# Learned estimates of DFT results for materials that may not exist

| formula | functional | interface energy E_int [J m⁻²] |
|---|---|---|
| V2B3/GaP (100) contact | ML-r2SCAN | 1.75 |
| NiGa/Ge (111) contact | ML-r2SCAN | 0.71 |
| Nb3Au2/AlSb (110) contact | ML-r2SCAN | 0.70 |
| Ta3Sn/ZnO (0001) contact | ML-r2SCAN | -1.91 |
| Pt2Si/BeTe (001) contact | ML-r2SCAN | 1.01 |
| TiCo3/SiGe (110) contact | ML-r2SCAN | 0.63 |
| VNi2/InGaAs2 (001) contact | ML-r2SCAN | 0.90 |
| Ta5As4/InGaAs2 (001) contact | ML-r2SCAN | 1.01 |
| ScRu/Si (110) contact, with C segregated at the interface | ML-r2SCAN | -0.58 |
| Au3Cu on ZnS(110) | ML-r2SCAN | 0.96 |
| ErAs/CdS (000-1) contact | ML-r2SCAN | -0.86 |
| ZrGe/α-Ga2O3 (0001) contact | ML-r2SCAN | -3.05 |